Rough figures, taken from calculations and perturbed at random.

The conduction band offset ΔE<sub>c</sub> (positive if lower in the bottom layer) that approximate r2SCAN+rVV10 with HSE06 band edges assigns to InSe on SiH is -2.0 eV.
Evaluating the conduction band offset ΔE<sub>c</sub> (positive if lower in the bottom layer) for a MoTeSe/GeSe van der Waals heterostructure with approximate r2SCAN+rVV10 with HSE06 band edges gives -0.92 eV.
Approximate r2SCAN+rVV10 with HSE06 band edges predicts the conduction band offset ΔE<sub>c</sub> (positive if lower in the bottom layer) for an In2Se3-oct/InSe van der Waals heterostructure to be about -1.7 eV.
Estimated conduction band offset ΔE<sub>c</sub> (positive if lower in the bottom layer) for a Mo<sub>x</sub>W<sub>1−x</sub>Te<sub>2</sub> (x = 0.5)/PtSe<sub>2</sub> van der Waals heterostructure (approximate r2SCAN+rVV10 with HSE06 band edges): 0.3 eV.
If you need the conduction band offset ΔE<sub>c</sub> (positive if lower in the bottom layer) for a Mo<sub>x</sub>W<sub>1−x</sub>Te<sub>2</sub> (x = 0.25)/MoTe<sub>2</sub> van der Waals heterostructure, approximate r2SCAN+rVV10 with HSE06 band edges gives 0.7 eV.
For a system consisting of ZrSe2 on WSe2, the approximate r2SCAN+rVV10 with HSE06 band edges conduction band offset ΔE<sub>c</sub> (positive if lower in the bottom layer) is -1.22 eV.
